Formula, Space group, System, Theory, Remark, Result
rhodium (111)/nickel monosilicide (210) (MnP type) interface, -, -, ML-r2SCAN+rVV10, this method failed a lab check, separation work 4.30 J/m²
interface of sodium antimonate with lead metastannate on a (001) NdGaO₃ substrate, -, -, an ML model of a dielectric-dependent hybrid + spin-orbit coupling, this method failed a lab check, valence-band edge of the first layer above that of the second layer -1.51 eV
"amorphous In–Ta–O (36.7 at.% In, 2.3 at.% Ta and 60.9 at.% O)", -, -, ML-r2SCAN+rVV10, a learned potential made the glass, energy of formation from the elements -1.89 eV per atom
a-Al₂O₃ covered by MoFe, -, -, ML-r2SCAN, a learned potential made the glass; this method failed a lab check, effective metal work function 4.10 eV
amorphous GeSiAsTe (atomic ratio Ge:Si:As:Te = 16:10:19:55), -, -, ML-r2SCAN+rVV10, a learned potential made the glass, material density 5.02 g/cm³
monoclinic AgAlTeS, Cc, Mg_Al center, ML-r2SCAN with HSE06 band edges, further charges may be stable, (-/0) acceptor level above the valence band 0.19 eV
monoclinic Na₃CuSnSe₄, P2₁/c, T = 300 K, ML-r2SCAN+rVV10, -, kL (no isotope scattering) 0.60 W m-1 K-1
TiPdGe on zinc sulfide (001), -, -, ML-r2SCAN, -, interfacial energy σ 0.54 J/m²
Mn13Ge2, P-1, -, ML-PBEsol, -, formation energy 0.04 eV per atom
"amorphous Si–La–Ti–O–N (14.1 at.% Si, 14.1 at.% La, 8.9 at.% Ti, 54 at.% O and 8.8 at.% N)", -, -, ML-HSE06, a learned potential made the glass, estimated band gap including tail states 3.92 eV
Al2CS, P-4m2, Si on Al's site, ML-HSE06, further charges may be stable, (0/+) donor level above the valence band 1.12 eV
Cs3Mg2CdTe3S9, P-1, -, ML-r2SCAN, -, ε_elec from r2SCAN 5.12
tetragonal KNa₂PO₄ (110) surface, I4̄2m, -, ML-r2SCAN, -, valence band maximum below the vacuum level 4.45 eV
rhombohedral BaGeF₆, R3̄m, Ag_Ge center, ML-HSE06, further charges may be stable, (0/+) donor level above the valence band 1.02 eV
Sr7Pd(BO3)6, R-3, -, ML-r2SCAN, -, static dielectric constant ε0 10.7
monoclinic V₂RuRh, C2/m, -, ML-r2SCAN, -, formation energy -0.36 eV per atom
V₂MoO₈ (010) (Cmm2) covered by titanium trialuminide (001) (I4/mmm), -, -, ML-r2SCAN+rVV10, this method failed a lab check, ideal work of separation (W_sep) 3.72 J/m²
cubic In₃La₄O₁₂, Im3̄, -, ML-r2SCAN+rVV10, -, shear modulus μ 42.1 GPa
C11H11PdNO7, P-1, -, ML-HSE06, -, estimated VBM–CBM gap 3.53 eV
Sc3Ti4In12Re6W2, P-3m1, -, ML-r2SCAN, -, formation energy -0.18 eV per atom
hexagonal NOF₃ (101̄0) surface, P6₃mc, from the bulk band edges, ML-HSE06, -, valence band maximum below the vacuum level 10.60 eV
monoclinic Na₁₇Fe₅O₁₆, Cm, -, ML-r2SCAN+U, without LO-TO splitting, maximum zone-center phonon frequency (no LO-TO splitting) 695 1/cm
Ti3MoIr, I4mm, (100) surface, ML-r2SCAN, -, surface energy γ 2.27 J/m²
La3Re5O22, R-3, -, "ML-r2SCAN, quasi-harmonic to first order", -, r2SCAN-calculated average linear thermal expansivity at room temperature 12.2 ×10⁻⁶ K⁻¹